Surrogate-model predictions

According to estimated HSE06, the 1NN complex of one S atom in place of a host N atom with one F atom in place of a host N atom in wurtzite GaN has a binding energy in the neutral charge state of 0.69 eV.